Estimates for ideal, clean interfaces

{"compound": "Pd(001) on TiSi2(001) (C54 structure)", "method": "ML-r²SCAN+rVV10", "remark": "this method has passed no lab check, and failed one on pairs that react", "work of separation (WoS) [J/m^2]": 4.5}
{"compound": "CdZnTe2 (001) [P-4m2] [zincblende (100)]/Sr3Ti2O7 (001) [I4/mmm] junction", "method": "ML-r²SCAN+rVV10", "work of interfacial separation [J/m^2]": 0.6}